# Machine-learning estimates for known or invented materials (not calculations)

According to ML-DFT-PBEsol, a (100)-oriented surface of Ga1 La2 Pt2 [#15] has a vacuum work function of 2.77 eV.

According to ML-DFT (r2SCAN), a (001)-oriented surface of Re3 Ta2 V2 W8 [#67] has a vacuum work function of 4.76 eV.

At the ML-DFT-PBEsol level, a (041)-oriented surface of Au1 Pt3 Sn2 [#63] shows a vacuum work function of 4.76 eV.

According to ML-DFT (r2SCAN), a (130)-oriented surface of C1 Hf3 P1 [#63] has a vacuum work function of 3.78 eV.

At the ML-r2SCAN+rVV10 level, a (010)-oriented surface of Bi1 Ho3 Te2 [#71] shows a vacuum work function of 3.18 eV.

According to ML-DFT (r2SCAN), a (110)-oriented surface of B1 Cu1 Pt2 [#63] has a vacuum work function of 4.92 eV.

At the ML-r2SCAN+rVV10 level, a (10-10)-oriented surface of Ag1 Pt3 Sb5 [#193] shows a vacuum work function of 4.60 eV.

According to ML-DFT (r2SCAN), the (110) surface of Pd4Al [I4/m] has a vacuum work function of 4.59 eV.